{"compound": "a-(MgO)0.462(Al2O3)0.183(SiO2)0.355", "method": "an ML model of a learned potential", "density [g/cm³]": 2.70}
{"compound": "amorphous SiO₂-TiO₂-Y₂O₃ (molar ratio 90.4:8.1:1.5)", "method": "an ML model of a learned potential", "density [g/cm³]": 2.27}
{"compound": "amorphous Si₀.₇₄Y₀.₂₃Al₀.₀₃O₁.₅₅N₀.₂₁", "method": "an ML model of a learned potential", "density [g/cm³]": 3.04}
{"compound": "amorphous As58Sc42 oxide", "method": "an ML model of a learned potential", "density [g/cm³]": 3.76}
{"compound": "a-Si0.85Al0.12Y0.03O1.676N0.166", "method": "an ML model of a learned potential", "density [g/cm³]": 2.42}
{"compound": "a-Ge29As54S17", "method": "an ML model of a learned potential", "density [g/cm³]": 4.38}
{"compound": "amorphous Ge82Ti18 oxynitride with 14% N", "method": "an ML model of a learned potential", "density [g/cm³]": 3.61}
{"compound": "a-Si0.51Ti0.33Ta0.1Sc0.06O1.052N0.645", "method": "an ML model of a learned potential", "density [g/cm³]": 3.87}
{"compound": "a-Si0.4Ta0.31Mg0.29O0.972N0.596", "method": "an ML model of a learned potential", "density [g/cm³]": 4.91}
{"compound": "amorphous Ga24Si38Te31Se7", "method": "an ML model of a learned potential", "density [g/cm³]": 4.43}
{"compound": "amorphous Ge20Si10As43Sb27", "method": "an ML model of a learned potential", "density [g/cm³]": 5.01}
{"compound": "a-(SiO2)0.639(Al2O3)0.238(Ta2O5)0.122", "method": "an ML model of a learned potential", "density [g/cm³]": 3.32}
{"compound": "amorphous Si₀.₇₃La₀.₁₉Al₀.₀₈O₁.₆₂N₀.₁₆", "method": "an ML model of a learned potential", "density [g/cm³]": 3.20}
{"compound": "a-Ge29As19Te10Se42", "method": "an ML model of a learned potential", "density [g/cm³]": 4.50}
{"compound": "a-(SiO2)0.795(Al2O3)0.136(MgO)0.068", "method": "an ML model of a learned potential", "density [g/cm³]": 2.32}
{"compound": "amorphous Ta46Al34Si20 oxide", "method": "an ML model of a learned potential", "density [g/cm³]": 4.83}
{"compound": "amorphous Mg48Si33Al19 oxide", "method": "an ML model of a learned potential", "density [g/cm³]": 2.72}
{"compound": "a-(MgO)0.434(La2O3)0.205(SiO2)0.361", "method": "an ML model of a learned potential", "density [g/cm³]": 4.33}
{"compound": "amorphous Si61Ta20Sc19 oxide", "method": "an ML model of a learned potential", "density [g/cm³]": 3.48}
{"compound": "a-Si0.82Sc0.18O1.663N0.164", "method": "an ML model of a learned potential", "density [g/cm³]": 2.49}
{"compound": "a-(SiO2)0.913(La2O3)0.087", "method": "an ML model of a learned potential", "density [g/cm³]": 2.84}
{"compound": "a-Sb8Te7Se85", "method": "an ML model of a learned potential", "density [g/cm³]": 4.48}
{"compound": "amorphous As31Ge10Se54Te5", "method": "an ML model of a learned potential", "density [g/cm³]": 4.24}
{"compound": "a-Ga12Ge46S42", "method": "an ML model of a learned potential", "density [g/cm³]": 3.86}
{"compound": "a-Ge29Se59S12", "method": "an ML model of a learned potential", "density [g/cm³]": 3.64}
{"compound": "a-Al0.55Si0.45O0.881N0.563", "method": "an ML model of a learned potential", "density [g/cm³]": 2.85}
{"compound": "a-Ge17Si30As9Se44", "method": "an ML model of a learned potential", "density [g/cm³]": 3.74}
{"compound": "a-Ge10As60Te30 (at.%)", "method": "an ML model of a learned potential", "density [g/cm³]": 5.01}
{"compound": "amorphous Ga87Ge13 alloy", "method": "an ML model of a learned potential", "density [g/cm³]": 4.75}
{"compound": "amorphous Ti56Si24La20 oxide", "method": "an ML model of a learned potential", "density [g/cm³]": 4.34}
{"compound": "a-Ge29As12Sb16Se9S34", "method": "an ML model of a learned potential", "density [g/cm³]": 4.16}
{"compound": "amorphous Ti57Ge43 oxynitride with 27% N", "method": "an ML model of a learned potential", "density [g/cm³]": 4.21}